Output of a DFT surrogate for real and hypothetical materials

| Formula | Theory | Remark | Mean coordination of the cations |
|---|---|---|---|
| a-Si₀.₅₆Ca₀.₂₃B₀.₂₁Ox | ML-r2SCAN+rVV10 | a learned potential made the glass | 4.27 |
| a-Sr₀.₇₆Ge₀.₂₄Ox | ML-r2SCAN+rVV10 | a learned potential made the glass | 5.62 |
| amorphous Ti48Co41Ge7B4 oxide | ML-r2SCAN+rVV10 | a learned potential made the glass | 5.10 |
| a-Ge₀.₇₉Ga₀.₁₄Mg₀.₀₇Ox | ML-r2SCAN+rVV10 | a learned potential made the glass | 4.25 |
| amorphous Ge84N16 oxynitride with 23% N | ML-r2SCAN+rVV10 | a learned potential made the glass | 4.22 |
| a-Hf₀.₇₅Y₀.₁₈Al₀.₀₇Ox | ML-r2SCAN+rVV10 | a learned potential made the glass | 6.33 |
| amorphous La66Nb25Sr9 oxide | ML-r2SCAN+rVV10 | a learned potential made the glass | 6.54 |
| a-Zr₀.₄₃Ta₀.₄₁Nb₀.₁₆Ox | ML-r2SCAN+rVV10 | a learned potential made the glass | 6.07 |
| a-Al₀.₇₆Ca₀.₁₄Ge₀.₁Ox | ML-r2SCAN+rVV10 | a learned potential made the glass | 4.76 |
| a-Nb₀.₉₃Al₀.₀₇Ox | ML-r2SCAN+rVV10 | a learned potential made the glass | 5.44 |
| amorphous In57Sn22Ga21 oxide | ML-r2SCAN+rVV10 | a learned potential made the glass | 5.50 |
| a-Sn₀.₅₇Zn₀.₂₄Ge₀.₁₆In₀.₀₃Ox | ML-r2SCAN+rVV10 | a learned potential made the glass | 5.33 |
| amorphous Sr54Ge46 oxide | ML-r2SCAN+rVV10 | a learned potential made the glass | 5.57 |
| amorphous bismuth hafnium oxynitride (Bi₀.₆₈Hf₀.₃₂O₀.₃₅₅N₀.₈₇) | ML-r2SCAN+rVV10 | a learned potential made the glass | 5.06 |
| a-Zn₀.₆₂W₀.₂₉Hf₀.₀₉Ox | ML-r2SCAN+rVV10 | a learned potential made the glass | 4.75 |
| amorphous Al44Hf29Ba27 oxide | ML-r2SCAN+rVV10 | a learned potential made the glass | 5.56 |
| a-Nb₀.₇Ti₀.₂₂Zr₀.₀₈Ox | ML-r2SCAN+rVV10 | a learned potential made the glass | 5.65 |
| amorphous Al53Cu33Mg14 oxide | ML-r2SCAN+rVV10 | a learned potential made the glass | 4.50 |
| amorphous Al51Sn31As18 oxide | ML-r2SCAN+rVV10 | a learned potential made the glass | 5.05 |
| a-Hf₀.₇₃Al₀.₁₆La₀.₁₁Ox | ML-r2SCAN+rVV10 | a learned potential made the glass | 6.21 |
| a-Ge₀.₃₆In₀.₃₁Si₀.₂₁Ga₀.₁₂Ox | ML-r2SCAN+rVV10 | a learned potential made the glass | 4.69 |
| a-LaInOx (La:In = 50:50) | ML-r2SCAN+rVV10 | a learned potential made the glass | 5.85 |
| amorphous Si55Zr25Ba20 oxide | ML-r2SCAN+rVV10 | a learned potential made the glass | 5.25 |
| amorphous Sc44As40Al16 oxide | ML-r2SCAN+rVV10 | a learned potential made the glass | 5.11 |